Calculated results with some random noise added

approximate DFT-HSE06 gives C on O's site next to F on O's site in α-Al2O3 (space group R-3c) (remark: C_O–F_O(+7) has rearranged away from the named sites; C_O–F_O(+7) may not be converged; C_O–F_O(+5) may not be converged; the host may rearrange around C_O–F_O(+5)) an E_c − ε(+7/+5) of 7.33 eV.